In place of calculations or measurements, all entries below give a machine-learned model's estimate of what the named method would yield. Some random noise has been added.

When calcium carbonate (10-14) covered first with sulfur impurities at 1.4e15 cm⁻² and then with rhodium(111) (remark: this method failed a lab check: a work of adhesion's change between two substrates) is treated with ML-estimated r2SCAN+rVV10, the separation energy per unit area (after relaxation, impurity kept on the side that minimizes the energy) is 0.3 J m⁻².
Note that the ML-estimated r²SCAN relaxed work of adhesion for magnesium oxide (110) covered first with sulfur impurities at 9.6e14 cm⁻² and then with ruthenium(0001) (remark: not checked against measurements) is about 0.4 J m⁻².
In ML-estimated r²SCAN, the work of separation (relaxed, with the impurity staying on whichever surface gives the lower energy) associated with aluminum(111) deposited over an amount of chromium equivalent to 0.62 ML on tantalum monoboride (111) (remark: not checked against measurements) is 4.0 J m⁻².
The work of separation (relaxed separated slabs minus the joined interface, per unit area, with the impurity on its preferred side) for the interface between aluminum(001) and B-ended aluminum diboride (0001) containing nitrogen at 1.09 monolayer coverage (remark: this method has passed no lab check, and failed one on pairs that react), according to ML-estimated r2SCAN+rVV10, is 0.55 J m⁻².
Question: For the iridium(001)/sodium oxide (111) stack with carbon at 0.40 monolayer coverage between the layers (remark: this method failed a lab check: a work of adhesion's change between two substrates), what is the work of adhesion (energy per area to part the interface into relaxed surfaces, leaving the impurity where the energy is lower) in ML-estimated r2SCAN+rVV10? Answer: 0.96 J m⁻².
Checked the ML-estimated r²SCAN film-substrate work of separation (including relaxation, with the impurity remaining on the surface where it is more stable) for ruthenium(0001) in contact with B-ended niobium diboride (0001) across an interface containing hydrogen at a dose of 3.4e14 cm^-2 (remark: not checked against measurements) and got 3.4 J m⁻².
At the ML-estimated r2SCAN+rVV10 level, the film-substrate work of separation (including relaxation, with the impurity remaining on the surface where it is more stable) for C-ended tungsten carbide (0001) covered first with 11.4 atoms/nm² of carbon and then with gold(001) (remark: this method has passed no lab check, and failed one on pairs that react) is 0.57 J m⁻².
Next is zinc gallate (001) coated with iridium(111), with 1/4 ML of sulfur at the boundary (remark: this method failed a lab check: a work of adhesion's change between two substrates), where ML-estimated r2SCAN+rVV10 puts the work of separation at 0.48 J m⁻².
ML-estimated r²SCAN | iron(110)/Sn-ended zirconium tin carbide (0001) with 8.7 oxygen atoms per square nanometre between film and substrate (remark: not checked against measurements) | work of separation (relaxed, with the impurity staying on whichever surface gives the lower energy) | about 0.6 J m⁻²
The entry for the palladium(001)-on-rutile-structured titanium dioxide (110) interface carrying 2.6 atoms of boron per square nanometre (remark: this method failed a lab check: a work of adhesion's change between two substrates) records the ML-estimated r2SCAN+rVV10 relaxed separation energy per unit area as 1.2 J m⁻².
